## Ni2CrSrGeSe6 (C2)
ML-DFT (r2SCAN) results
plasma frequency: 0.7 eV

## FTc3As2 (P6/mmm)
ML-r2SCAN, from the Fermi surface results
average plasma frequency: 4.0 eV

## Ba2La4Mn3Ga3S3 (P4mm)
ML-DFT (r2SCAN) results
plasma frequency: 1.6 eV

## Rh9Pd3Mg3Am (Cmcm)
ML-DFT (r2SCAN) results
plasma frequency: 3.2 eV